| Crystal | Space group | Theory | Bulk modulus K [GPa] |
|---|---|---|---|
| CaLa₅N₆ | C2/m, #12 | ML-r²SCAN | 119 |